Compound & Space group & Case & Theory & Remark & Result \\
\hline
non-crystalline 65.6MgO–25.1SiO2–9.3Al2O3 (mol%) & - & - & an ML model of a learned potential & - & mass density ρm 2.81 g/cm³ \\
β-Al0.75In0.25GaO3/β-Al1.5Ga0.5O3 heterojunction on a (001) β-Al0.5Ga1.5O3 substrate & - & - & an ML model of a dielectric-dependent hybrid+SOC & this method failed a lab check & VBO (first layer − the second layer) 0.29 eV \\
Co5 Mo6 Pt4 Si11 Tb2 & Cmcm, orthorhombic & - & ML-r²SCAN & - & ωp 1.86 eV \\
C13H16ClCuS3O3 & P-1, triclinic & - & ML-r2SCAN+rVV10 & - & hole eff. mass 12.9 m₀ \\
non-crystalline Sb41Ge15Se14Si30 & - & - & ML-r2SCAN+rVV10 & a learned potential made the glass & material density 4.89 g/cm³ \\
K1 Mo2 O8 Y1 & Pbcn, orthorhombic & native O interstitial & ML-HSE06 & further charges may be stable & ε(+1/0) − Ev 1.52 eV \\
AgScSe2 (10-12) on a BaO (100) substrate & - & - & ML-r2SCAN+rVV10 & this method failed a lab check & work of separation 0.94 J m⁻² \\
double perovskite Pb2MgTeO6(331) & Fm-3m, cubic & from the bulk band edges & ML-HSE06 & - & IP 6.79 eV \\
CaTiO3 (010) on a SrWO4 (001) substrate & - & - & ML-r2SCAN+rVV10 & this method failed a lab check & work of separation 1.35 J m⁻² \\
trisodium orthovanadate (Na3VO4) & Cm, monoclinic & Zn interstitial & an ML model of the study of a defect (r2SCAN, against HSE06's band edges, with one trapped carrier's self-interaction removed) & further charges may be stable & defect formation enthalpy at mid-gap EF under the growth conditions most favourable to the defect 1.24 eV \\
non-crystalline Al0.45Si0.36Hf0.19O0.71N0.71 & - & - & ML-r2SCAN+rVV10 & a learned potential made the glass & tensile modulus 174 GPa \\
elemental rhodium (Rh) & - & Y in dilute solid solution & ML-r²SCAN & - & solution energy E_sol (elemental solute reference) -1.12 eV \\
Pnma Sb2S3(100) on F-43m SiGe(110) & - & - & ML-r2SCAN+rVV10 with HSE06 band edges & - & VBO (film − the substrate) -1.15 eV \\
SrMg2O3 & P-3m1 & - & ML-HSE06 & - & electronic part of the relative permittivity (εel) 3.27 \\
Hf1 Na1 O4(100) & Pmma, orthorhombic & - & ML-r²SCAN & - & IP 5.36 eV \\
SBr2O6 & C2/c & O vacancy & ML-r2SCAN+rVV10 with HSE06 band edges & further charges may be stable & ε(0/-1) − Ev 2.52 eV \\
gallium monophosphide (GaP) & P6_3mc, hexagonal & (11-20)-oriented surface, from the bulk band edges & ML-r2SCAN+rVV10 & - & IP 5.38 eV \\
monolayer HfSe2 in contact with ZrTe2 & - & - & ML-r2SCAN+rVV10 & - & rigid work of separation 0.24 J m⁻² \\
non-crystalline 59.2SiO2–21.1La2O3–19.7Ta2O5 (mol%) & - & - & ML-r²SCAN & a learned potential made the glass & formation energy -3.19 eV atom⁻¹ \\
Y2CuAsS5 & Ima2 & - & ML-r²SCAN & - & electronic part of the relative permittivity (εel) 9.0 \\
As2 Fr1 K1 P1 & Fmmm, orthorhombic & - & ML-r2SCAN+rVV10 & - & predicted VBM–CBM gap 0.63 eV \\
Al0.1875Ga0.8125As0.75P0.25/In0.3125Al0.6875As heterojunction on a (001) GaAs0.875Sb0.125 substrate & - & - & ML-HSE06+SOC & this method failed a lab check & VBO (first layer − the second layer) 0.17 eV \\
amorphous Si10As16Te74 & - & - & an ML model of a learned potential & - & mass density ρm 5.23 g/cm³ \\
As2 B1 K1 Na2(001) & I4/mmm, tetragonal & from the bulk band edges & ML-r²SCAN & - & IP 2.42 eV \\